Surrogate-model predictions

ML-estimated r2SCAN+rVV10 predicts that Ni$_{5}$Ge$_{3}$ (100) deposited on PbClF (001) (remark: this method failed a lab check: work of separation) has a work of separation of 0.7 J m⁻².
ML-estimated r2SCAN+rVV10 gives BiPO$_{4}$ (0001) deposited on cubic C (110) a work of separation of 1.2 J m⁻².
ML-estimated r2SCAN+rVV10 gives SrRuO$_{3}$ (100) deposited on Pd$_{4}$Se (100) a work of separation of 2.1 J m⁻².
ML-estimated r2SCAN+rVV10 gives hexagonal NbN (10$\bar{1}$0) deposited on PbO (100) (remark: this method failed a lab check: work of separation) a work of separation of 0.5 J m⁻².
ML-estimated r2SCAN+rVV10 predicts that CoSi$_{2}$ (111) deposited on MgCl$_{2}$ (0001) (remark: this method failed a lab check: work of separation) has a work of separation of 0.3 J m⁻².
ML-estimated r2SCAN+rVV10 predicts that ScRh$_{3}$ (100) deposited on NaMgF$_{3}$ (101) (remark: this method failed a lab check: work of separation) has a work of separation of 1.1 J m⁻².
ML-estimated r2SCAN+rVV10 gives orthorhombic perovskite-type LaGaO$_{3}$ (120) with a RuAl (110) overlayer (remark: this method failed a lab check: a work of adhesion's change between two substrates) a work of separation of 1.7 J m⁻².
ML-estimated r2SCAN+rVV10 gives P-6m2 WN(10-10) on Fm-3m PbSe(110) (remark: this method failed a lab check: work of separation) a work of separation of 0.6 J m⁻².
ML-estimated r2SCAN+rVV10 gives ScRh$_{3}$ (110) deposited on K (100) a work of separation of 1.4 J m⁻².
ML-estimated r2SCAN+rVV10 gives tetragonal YSi$_{2}$ (001) deposited on ScRh$_{3}$ (100) a work of separation of 6.1 J m⁻².
ML-estimated r2SCAN+rVV10 gives P63/mmc Mg(10-10) on C2/m CuAl(10-1) a work of separation of 1.8 J m⁻².
ML-estimated r2SCAN+rVV10 predicts that Sr-terminated cubic perovskite-type SrMoO$_{3}$ (001) with a Zn (0001) overlayer (remark: this method has passed no lab check, and failed one on pairs that react) has a work of separation of 1 J m⁻².
ML-estimated r2SCAN+rVV10 gives CdF$_{2}$ (110) deposited on Na$_{3}$Sb (10$\bar{1}$0) a work of separation of 1.2 J m⁻².
ML-estimated r2SCAN+rVV10 predicts that La$_{2}$BiO$_{2}$ (101) deposited on AlB2-type YSi$_{2}$ (10$\bar{1}$0) has a work of separation of 1.1 J m⁻².
ML-estimated r2SCAN+rVV10 predicts that LaSb (100) deposited on RbIO$_{3}$ (11$\bar{2}$0) (remark: this method failed a lab check: work of separation) has a work of separation of 0.8 J m⁻².
ML-estimated r2SCAN+rVV10 predicts that C2/m TiO(001) on P-3m1 BaMg2Sb2(0001) (remark: this method failed a lab check: work of separation) has a work of separation of 1.2 J m⁻².
ML-estimated r2SCAN+rVV10 gives Pbcn W2C(101) on Fm-3m TiN(100) a work of separation of 3.3 J m⁻².
ML-estimated r2SCAN+rVV10 gives BaAgP (0001) deposited on hexagonal BN (0001) a work of separation of 0.4 J m⁻².
ML-estimated r2SCAN+rVV10 predicts that MgCu$_{2}$ (100) deposited on SrF$_{2}$ (111) (remark: this method failed a lab check: work of separation) has a work of separation of 0.7 J m⁻².
ML-estimated r2SCAN+rVV10 predicts that SiTe$_{2}$ (10$\bar{1}$0) deposited on NaTmS$_{2}$ (0001) (remark: this method failed a lab check: work of separation) has a work of separation of 0.4 J m⁻².
ML-estimated r2SCAN+rVV10 predicts that Al$_{5}$C$_{3}$N (0001) deposited on BaPdS$_{2}$ (110) has a work of separation of 0.7 J m⁻².
ML-estimated r2SCAN+rVV10 gives NiSb (10$\bar{1}$0) deposited on MnIr (110) a work of separation of 2.6 J m⁻².
ML-estimated r2SCAN+rVV10 gives YCo$_{5}$ (0001) deposited on CuAu (001) a work of separation of 3.7 J m⁻².
ML-estimated r2SCAN+rVV10 gives Ir$_{2}$P (111) deposited on Ta$_{2}$C (10$\bar{1}$0) a work of separation of 5.5 J m⁻².